ML-hybrid DFT (HSE06) gives $\mathrm{Fe_{Np}}$ in Na$_2$YNpTe$_4$ [P$\bar{1}$, No. 2] (remark: further charges may be stable) a (-/0) thermodynamic transition level above the valence band edge of 0.57 eV.

ML-r²SCAN with HSE06 band edges predicts that the Al_Sn defect in AgSnO5As [C2/c] (remark: further charges may be stable) has a (-/0) thermodynamic transition level above the valence band edge of 1.22 eV.